Machine-learning estimates, not calculations

According to ML-estimated HSE06, the Mo_Sn-Te_O complex in rutile SnO2 in P42/mnm (remark: shallow levels aren't counted) has a +8/+6 charge-state transition energy above the VBM of 0.04 eV. According to surrogate HSE06, the 1NN complex of substitutional Te on the As site with substitutional Br on the As site in zinc-blende GaAs (remark: shallow levels aren't counted) has a thermodynamic +3/+1 level above the valence band of 0.73 eV. According to surrogate HSE06, one Al atom in place of a host Hf atom as a nearest neighbour of the O_i defect in monoclinic HfO2 (remark: shallow levels aren't counted) has a thermodynamic 0/-1 level above the valence band of 1.48 eV. According to ML-predicted HSE06, the nearest-neighbour pair of the La vacancy and Na substituting for La in rhombohedral LaAlO3 in R-3c (remark: shallow levels aren't counted) has a thermodynamic charge transition level (0/-1) from the valence band of 0.54 eV. According to estimated HSE06, interstitial Na and As substituting for O on neighbouring sites in monoclinic ZrO2 (remark: shallow levels aren't counted) has a ε(+6/+4) − E_V of 1.7 eV. At the ML-estimated HSE06 level, Hf on In's site next to interstitial N in bixbyite In2O3 (remark: shallow levels aren't counted) shows a +2/+1 level, VBM-referenced of 1.53 eV. According to ML-HSE06, the P_Si-Li_i complex in alpha-quartz SiO2 in P3221 (remark: shallow levels aren't counted) has an energy of the +2/0 transition above the valence band top of 4.31 eV. According to ML-estimated HSE06, K in place of one Ga atom paired with interstitial Na in wurtzite GaN (remark: shallow levels aren't counted) has a E(+1/0) − E_VBM of 0.71 eV. According to surrogate HSE06, a nearest-neighbor pair of substitutional Ca on the Y sublattice and substitutional Be on the Y sublattice in bixbyite Y2O3 (remark: shallow levels aren't counted) has a transition level above valence band (+1/0) of 0.9 eV. At the ML-predicted HSE06 level, N on O's site next to interstitial O in HfZrO4 in Pc (an ordered alloy) (remark: shallow levels aren't counted) shows a -1/-3 charge-state transition energy above the VBM of 2.69 eV. At the surrogate HSE06 level, an extra Al atom between lattice sites and the Sb_Al substitutional defect side by side in α-Al2O3 (remark: shallow levels aren't counted) shows a -2/-3 level relative to the VBM of 8.09 eV. According to ML-predicted HSE06, a F_O substitution paired with sodium on the germanium site in rutile GeO2 (remark: shallow levels aren't counted) has a +1/0 ionization level above the VBM of 0.5 eV. According to estimated HSE06, Al substituting for Si in the first coordination shell of a single Be interstitial in 4H-SiC (remark: shallow levels aren't counted) has a +1/-1 thermodynamic level (from VBM) of 2.67 eV. At the ML-HSE06 level, N occupying one O site and one Ni atom in an interstitial position side by side in hexagonal La2O3 (remark: shallow levels aren't counted) shows a +1/0 level, VBM-referenced of 2.6 eV. According to surrogate HSE06, the nearest-neighbour configuration of Nb on the Mg sublattice and S on the O sublattice in rock-salt MgO (remark: shallow levels aren't counted) has a transition level above valence band (+3/+2) of 2.54 eV. At the surrogate HSE06 level, a nearest-neighbor pair of a Mn interstitial and an extra, interstitial Co atom in wurtzite AlN (remark: shallow levels aren't counted) shows a position of the +3/+2 level above the VBM of 1.28 eV.